Properties predicted by machine learning for known or invented materials

* CuZn(110) on C54-type TiSi2(010): ML-r²SCAN+rVV10 (remark: this method failed a lab check) ideal work of separation 2.68 J/m2
* Cr(110) on Mo-ended MoB2(0001) (rhombohedral MoB2 structure): ML-r²SCAN+rVV10 (remark: this method failed a lab check) ideal work of separation 4.89 J/m2
* CuZn(110) on CeO2(110): ML-r²SCAN+rVV10 (remark: this method failed a lab check) ideal work of separation 1.24 J/m2
* Re(0001) on La2O3(0001): ML-r²SCAN+rVV10 (remark: this method failed a lab check) ideal work of separation 1.34 J/m2